Predictions of a model fitted to DFT for materials that may not exist (not calculations).

- monoclinic Ga<sub>2</sub>SnS (Cm, No. 8), (3 1 -1) surface plane: ML-r2SCAN+rVV10 surface formation energy 0.60 J/m²
- Ta8Rh (I4/mmm), (301) surface: ML-r2SCAN+rVV10 surface formation energy 2.92 J/m²